| Compound | Space group | Case | Functional | Ionization energy [eV] |
|---|---|---|---|---|
| Al(OF)2Cl·2H2O | C2/c, #15 | (110) surface plane, from the bulk band edges | ML-r2SCAN+rVV10 | 8.21 |
| CThO3 | R-3, #148 | (01-12) surface plane, from the bulk band edges | ML-r2SCAN+U | 5.79 |
| Ca3CoMnO6 | R-3c | (10-14) surface, from the bulk band edges | ML-r²SCAN | 3.94 |
| NaSbCl2F4 | P-1, #2 | (10-1) surface plane, from the bulk band edges | ML-HSE | 9.60 |
| TlBr | Cmcm, #63 | (001) surface plane, from the bulk band edges | ML-HSE | 6.05 |
| Mg2Zn2BTeSe3S | C2, #5 | (30-1) surface plane, from the bulk band edges | ML-HSE | 5.82 |
| Zn2TaN3 | I41/amd, #141 | (103) surface plane, from the bulk band edges | ML-HSE | 5.39 |
| MgS | P63mc, #186 | (10-10) surface plane, from the bulk band edges | ML-r2SCAN+rVV10 | 6.86 |
| BaBr2 | Pnma, #62 | (011) surface plane, from the bulk band edges | ML-r2SCAN+rVV10 | 7.13 |
| Sr2YGaTe5 | Cmc21, #36 | (010) surface plane, from the bulk band edges | ML-r²SCAN | 5.67 |
| Rb3K(TeO3)2 | Imm2, #44 | (010) surface plane, from the bulk band edges | ML-HSE | 5.36 |
| Ni2HfO4 | Imma, #74 | (101) surface plane, from the bulk band edges | ML-r²SCAN | 4.26 |